Surrogate-model predictions

Within estimated HSE, the P_{O}–Nb_{Al} complex in alpha-aluminum oxide (remark: shallow levels aren't counted) is found to have an E(+5/+4) - E_VBM of 1.21 eV.

The N_{O}–Lu_{Hf} complex in polar orthorhombic hafnia (Pca2_1) was studied in surrogate HSE (remark: shallow levels aren't counted), where its E(+1/0) - E_VBM equals 1.97 eV.